Estimated by a model fitted to DFT

We ran estimated r2SCAN+rVV10 on Cu(110) deposited on Dy2O3(110) (remark: this method failed a lab check: work of separation) and found that its work per unit area to separate the interface into two free surfaces is 1.6 J/m². We ran estimated r2SCAN+rVV10 on Pmmn Ag3Sn(100) on R-3m PdCoO2(01-12) and found that its work per unit area to separate the interface into two free surfaces is 1.51 J/m². We ran estimated r2SCAN+rVV10 on Mo2GaC(0001) deposited on TaB2(0001) and found that its work per unit area to separate the interface into two free surfaces is 6.53 J/m². When TaN(11-20) (P-62m) deposited on PtCoO2(01-12) is calculated with estimated r2SCAN+rVV10, the work per unit area to separate the interface into two free surfaces is 2.37 J/m². We ran estimated r2SCAN+rVV10 on ThRh3(100) deposited on PdCoO2(01-15) and found that its work per unit area to separate the interface into two free surfaces is 3.17 J/m². We ran estimated r2SCAN+rVV10 on CuInTe2(103) deposited on InAs(110) and found that its work per unit area to separate the interface into two free surfaces is 0.67 J/m². When Bi2Ir2O7(110) deposited on LaRh2(110) is calculated with estimated r2SCAN+rVV10, the work per unit area to separate the interface into two free surfaces is 3.08 J/m². When VN(100) deposited on Zr2Si(211) is calculated with estimated r2SCAN+rVV10, the work per unit area to separate the interface into two free surfaces is 3.03 J/m². We ran estimated r2SCAN+rVV10 on Li2O(110) covered by Be(0001) (remark: this method failed a lab check: a work of adhesion's change between two substrates) and found that its reversible work per unit area to separate the interface into two free surfaces is 1.62 J/m². When MoP(0001) deposited on SrMg2Sb2(10-11) is calculated with estimated r2SCAN+rVV10 (remark: this method failed a lab check: work of separation), the work per unit area to separate the interface into two free surfaces is 1.93 J/m². When Zr5Al3C(10-10) deposited on LaRh2(100) is calculated with estimated r2SCAN+rVV10, the work per unit area to separate the interface into two free surfaces is 3.68 J/m². We ran estimated r2SCAN+rVV10 on ZnAl2Se4(001) deposited on AgCl(100) and found that its work per unit area to separate the interface into two free surfaces is 1.02 J/m². We ran estimated r2SCAN+rVV10 on F-43m ZrCoBi(110) on P21/c NdSe2(10-2) and found that its work per unit area to separate the interface into two free surfaces is 1.89 J/m². When HfSi(110) deposited on PaN(111) is calculated with estimated r2SCAN+rVV10, the work per unit area to separate the interface into two free surfaces is 2.73 J/m². We ran estimated r2SCAN+rVV10 on Cr2AlC(0001) deposited on Cs2P3(001) (remark: this method failed a lab check: work of separation) and found that its work per unit area to separate the interface into two free surfaces is 0.66 J/m². We ran estimated r2SCAN+rVV10 on Ta(110) deposited on Y2SiO5(20-1) (remark: this method failed a lab check: work of separation) and found that its work per unit area to separate the interface into two free surfaces is 1.75 J/m². When Co2B(110) deposited on Li(110) is calculated with estimated r2SCAN+rVV10, the work per unit area to separate the interface into two free surfaces is 2.63 J/m². When Imma Zn2SnO4(001) [spinel (100)] on Fd-3m MgRh2O4(100) is calculated with estimated r2SCAN+rVV10, the work per unit area to separate the interface into two free surfaces is 2.21 J/m². We ran estimated r2SCAN+rVV10 on MgBr2(0001) deposited on PbTe(111) and found that its work per unit area to separate the interface into two free surfaces is 0.16 J/m². We ran estimated r2SCAN+rVV10 on ZrSi(010) deposited on YB12(111) and found that its work per unit area to separate the interface into two free surfaces is 4.03 J/m². When BaO-terminated BaTiO3(001) covered by Pb(001) is calculated with estimated r2SCAN+rVV10 (remark: this method failed a lab check: a work of adhesion's change between two substrates), the reversible work per unit area to separate the interface into two free surfaces is 0.4 J/m². We ran estimated r2SCAN+rVV10 on P63/mmc Ti(0001) on I41/a SrZnF4(101) (remark: this method failed a lab check: work of separation) and found that its work per unit area to separate the interface into two free surfaces is 2.48 J/m². We ran estimated r2SCAN+rVV10 on bcc W(110) deposited on LaSb(100) and found that its work per unit area to separate the interface into two free surfaces is 2.31 J/m². We ran estimated r2SCAN+rVV10 on TaB(001) deposited on Mo(100) and found that its work per unit area to separate the interface into two free surfaces is 5.71 J/m². When P4/mbm Ta3B2(100) on Pnnm Ti2Se(100) is calculated with estimated r2SCAN+rVV10, the work per unit area to separate the interface into two free surfaces is 3.69 J/m². We ran estimated r2SCAN+rVV10 on CoAl(110) deposited on Ir3Si(110) and found that its work per unit area to separate the interface into two free surfaces is 4.92 J/m². When NbRh3(100) deposited on LiTa3O8(110) is calculated with estimated r2SCAN+rVV10 (remark: this method failed a lab check: work of separation), the work per unit area to separate the interface into two free surfaces is 1.18 J/m². When tetragonal BaTiO3(110) deposited on Ca3Ti2O7(100) is calculated with estimated r2SCAN+rVV10, the work per unit area to separate the interface into two free surfaces is 0.73 J/m². We ran estimated r2SCAN+rVV10 on Al(100) deposited on Fe(100) and found that its work per unit area to separate the interface into two free surfaces is 4.95 J/m². We ran estimated r2SCAN+rVV10 on Ta(110) on KCl(110) (rock salt structure) (remark: this method failed a lab check: a work of adhesion's change between two substrates) and found that its reversible work per unit area to separate the interface into two free surfaces is 0.6 J/m². When MnIr(110) deposited on Be(0001) is calculated with estimated r2SCAN+rVV10, the work per unit area to separate the interface into two free surfaces is 4.27 J/m². We ran estimated r2SCAN+rVV10 on P63/mmc Re(10-10) on I-42m Cu2HgSiTe4(110) (remark: this method failed a lab check: work of separation) and found that its work per unit area to separate the interface into two free surfaces is 2.51 J/m².